Estimates, from a fitted model

Columns: ML-estimated elastic constant C12 [GPa]; ML-estimated modulus of elasticity [GPa]
TiZn$_{1.01}$Ga$_{1.99}$ = 74 179
BiNi$_{2}$Sb$_{3}$ = 64 110
Ta$_{0.9}$Mo$_{0.1}$ = 160 202
LiNi$_{0.04}$Pd$_{0.96}$ = 69 87
FeP$_{3}$ = 59 297
Sn$_{0.8}$C$_{0.2}$N$_{2}$ = 75 148
Nb$_{0.7}$Ta$_{0.3}$N$_{0.98}$ = 200 518
Ag$_{2.47}$Ga$_{0.53}$ = 80 79
Fe$_{2}$Se$_{3}$ (ferric selenide) = 19 46.9
OSb = 29 59
B$_{2}$CCeW$_{2}$ = 120 319
Mo$_{0.92}$Bi$_{0.08}$O$_{1.909}$ = 170 195
Br$_{4}$Cd$_{2}$Cl$_{3}$Na$_{3}$ = 18 25.4
GaP$_{0.5}$N$_{0.5}$ = 80 188
Ca$_{0.12}$Mn$_{2.43}$Ga$_{0.3525}$Fe$_{0.1175}$Al$_{1.98}$Si$_{3}$O$_{12}$ = 110 235
TbAlGe2 = 64 98